Surrogate-model predictions

Within ML-estimated HSE06, Ta at a Hf site next to Ti replacing a Hf atom in polar orthorhombic HfO2 is found to have a stabilization energy of the pair in Ta_Hf(0) + Ti_Hf(-1) → Ta_Hf–Ti_Hf(-1) of 0.16 eV.

Within estimated HSE06, a nearest-neighbor pair of a Cu atom at an interstitial site and a vacancy on the Al site in alpha-Al2O3 (R-3c) is found to have a binding energy of the neutral pair of 11.5 eV.